Machine-learning estimates for real and hypothetical materials.

- Mn6CaAs4 (#187): ML-r2SCAN meta-GGA formation energy per atom -0.53 eV atom⁻¹
- Pt2La3Si4 (#12): ML-DFT (PBEsol) formation energy per atom -1.05 eV atom⁻¹
- Zn2AgSr8 (#12): ML-r2SCAN meta-GGA formation energy per atom -0.07 eV atom⁻¹
- Pd4Al2MgDy (#139): ML-r2SCAN+rVV10 formation energy per atom -0.88 eV atom⁻¹